Hf3PdRu4 in Im-3m by ML-r²SCAN => predicted band gap 0.00 eV
ordered Hf0.875Zr0.125O2 in P1 by ML-TASK => predicted band gap 5.55 eV
MnHf2MoN2 in P4mm by ML-r²SCAN => predicted band gap 0.00 eV
Pd5Cu2Al in Pbam by ML-r²SCAN => predicted band gap 0.00 eV
NbCr3C2 in Imma by ML-r²SCAN+rVV10 => predicted band gap 0.00 eV
Ca8Gd15AuO32 in C2/m by ML-r²SCANh => predicted band gap 2.64 eV
Mg3BiSb5 in I212121 by ML-r²SCAN+rVV10 => predicted band gap 0.78 eV
Sr2La2Fe8CoGe13 in Pm by ML-r²SCAN => predicted band gap 0.00 eV